formula & method & remark & formation energy [eV/atom] \\
\hline
a-Sn–Ge–Te–Se (40 at.% Sn, 31 at.% Ge, 17 at.% Te and 12 at.% Se) & ML-r²SCAN+rVV10 & a learned potential made the glass & 0.0 \\
amorphous Ge35Te42In23 & ML-r²SCAN+rVV10 & a learned potential made the glass & -0.1 \\
Fe–Hf–Si metallic glass (88 at.% Fe, 4 at.% Hf and 8 at.% Si) & ML-r2SCAN & a learned potential made the glass & 0.0 \\
a-Ge–As–Te–Se (30 at.% Ge, 37 at.% As, 23 at.% Te and 10 at.% Se) & ML-r²SCAN+rVV10 & a learned potential made the glass & 0.1 \\
amorphous Mn76Ta15Zr9 oxide & ML-r²SCAN+rVV10 & a learned potential made the glass & -2.1 \\
a-Sc–Ni–H (37 at.% Sc, 35 at.% Ni and 28 at.% H, ρ = 2.968 g/cm³) & ML-r²SCAN+rVV10 & a learned potential made the glass & -0.2 \\
a-Hf$_{0.35}$P$_{0.31}$Y$_{0.17}$La$_{0.17}$O$_{x}$ & ML-r²SCAN+rVV10 & a learned potential made the glass & -3.4 \\
amorphous Sr67In33 oxide & ML-r²SCAN+rVV10 & a learned potential made the glass & -2.5 \\
a-Al-Hf-O-N (cation ratio Al:Hf = 57:43, N/(N+O) = 0.06) & ML-r²SCAN+rVV10 & a learned potential made the glass & -3.3 \\
a-B$_{0.37}$Al$_{0.33}$Hf$_{0.3}$O$_{x}$ & ML-r²SCAN+rVV10 & a learned potential made the glass & -3.1 \\
amorphous tin indium gallium oxide (Sn$_{0.68}$In$_{0.18}$Ga$_{0.14}$O$_{1.84}$) & ML-r²SCAN+rVV10 & a learned potential made the glass & -1.8 \\
amorphous Nb85Cu8Co7 & ML-r2SCAN & a learned potential made the glass & 0.2 \\